Output of a DFT surrogate for real and hypothetical materials (not calculations).

At the ML-r2SCAN+rVV10 level, monoclinic NiSrCa₂Se₄ (P2/m) shows a cohesive energy of 4.50 eV atom⁻¹.

According to ML-r2SCAN, triclinic Ni₂OsPt₈ (P1̄) has a cohesive energy of 5.74 eV atom⁻¹.

According to ML-r2SCAN, Sm3La2Cu2 (C2/m) has a cohesive energy of 4.09 eV atom⁻¹.

According to ML-r2SCAN, hexagonal NdPtIn (P6̄2m) has a cohesive energy of 5.11 eV atom⁻¹.

At the ML-r2SCAN+rVV10 level, monoclinic TiV₂Te₆ (C2/m) shows a cohesive energy of 3.89 eV atom⁻¹.

At the ML-r2SCAN level, Na2DyMn2(SF)S3 (Aem2) shows a cohesive energy of 4.39 eV atom⁻¹.

At the ML-r2SCAN level, tetragonal GdCo₃Tl₂ (P4/mmm) shows a cohesive energy of 3.55 eV atom⁻¹.

According to ML-r2SCAN, Mg2SnO5 (P21/m) has a cohesive energy of 4.67 eV atom⁻¹.